Surrogate-model predictions

Formula, Space group, Case, Theory, Result
3C-SiC, F-43m, Al_Si-Te_C pair, ML-estimated HSE06, E_b (energy cost of separating the pair) for E_F at the VBM 1.07 eV
HfO2, Pca21, "Cu migration by the interstitial mechanism, polar orthorhombic, charge 0", estimated r²SCAN, migration barrier 1.2 eV